Estimates for ideal, clean interfaces

crystal & functional & remark & ideal work of separation [J/m2] \\
\hline
Ti(0001)/MgNb2O6(100) interface & estimated r²SCAN+rVV10 & this method failed a lab check: work of separation & 3 \\
P42/mnm MgF2(100) on P-3m1 BaMg2As2(0001) & estimated r²SCAN+rVV10 & - & 0.6 \\
LuMg(100)/Zr3GeO8(001) interface & estimated r²SCAN+rVV10 & this method failed a lab check: work of separation & 4.2 \\
LuS(100)/CuInS2(110) interface & estimated r²SCAN+rVV10 & this method failed a lab check: work of separation & 1.4 \\
HfGe2(001)/La3TaO7(100) interface & estimated r²SCAN+rVV10 & this method failed a lab check: work of separation & 1.4 \\
TiH2(101)/hexagonal MoS2(0001) interface & estimated r²SCAN+rVV10 & this method failed a lab check: work of separation & 1.3 \\
TiSe(10-10)/A15 W(110) interface & estimated r²SCAN+rVV10 & - & 3 \\
RuO2(100)/PdCu3(110) interface & estimated r²SCAN+rVV10 & - & 2 \\
P-4m2 HgCdTe2(100) [zincblende (110)] on R-3 MgPdF6(01-12) & estimated r²SCAN+rVV10 & - & 0.6 \\
Al(111)/Mg(10-11) interface & estimated r²SCAN+rVV10 & - & 1.5 \\
ZrO2(001) (tetragonal zirconia structure) with a Tl(0001) overlayer & estimated r²SCAN+rVV10 & this method failed a lab check: a work of adhesion's change between two substrates & 0.5 \\
Zr5Si3(10-10)/ZnSe(110) interface & estimated r²SCAN+rVV10 & this method failed a lab check: work of separation & 2.2 \\